Output of a DFT surrogate for materials that may not exist.

At the ML-HSE06 + SOC level, the Al₀.₀₆₂₅Ga₀.₉₃₇₅As₀.₅₆₂₅Sb₀.₄₃₇₅/Hg₀.₁₂₅Mg₀.₈₇₅S₀.₃₁₂₅Se₀.₆₈₇₅ heterojunction, (001) orientation, at the in-plane lattice constant of InP (remark: this method failed a lab check) shows a hole barrier from Al₀.₀₆₂₅Ga₀.₉₃₇₅As₀.₅₆₂₅Sb₀.₄₃₇₅ into Hg₀.₁₂₅Mg₀.₈₇₅S₀.₃₁₂₅Se₀.₆₈₇₅ of 1.92 eV.